the Bi(01$\bar{1}$2)/single-layer ZrNCl junction was studied in ML-r2SCAN+rVV10 with HSE06 band edges (remark: this method failed a lab check), where its n-type barrier height equals 0.19 eV.
Within ML-r2SCAN+rVV10 with HSE06 band edges, a film of TlSbTe$_{2}$(10$\bar{1}$4) on AlP(110) is found to have a valence band offset E$_{v}$(TlSbTe$_{2}$) − E$_{v}$(AlP) of 1.12 eV.